Estimates from a network trained on simulations.

Task: estimate the ML-r2SCAN result for GeTh2O6 (P212121).
Answer: static dielectric constant 20.2

Q: What does ML-r2SCAN+U, with HSE06's ε∞ give for monoclinic Li4Ti3Ni3Ag2O12 (P2/c, #13)?
A: The static dielectric constant is 20.0.